Estimated by a model fitted to DFT

Within ML-predicted r²SCAN+rVV10, Ir(001) on MoB2(01−12) (rhombohedral MoB2 structure) (remark: this method has passed no lab check, and failed one on pairs that react) is found to have an ideal work of separation (W_sep) of 5.03 J m-2.
Within ML-predicted r²SCAN+rVV10, P6/mmm NbB2(0001) on P21/c MoO2(010) is found to have a separation work of 3.63 J m-2.
Within ML-predicted r²SCAN+rVV10, Pm-3m MgPd(110) on P6/mmm TiB2(0001) is found to have a separation work of 3.68 J m-2.
the NbPd₃(001)/Fe₃Al(100) interface was studied in ML-predicted r²SCAN+rVV10, where its separation work equals 5.33 J m-2.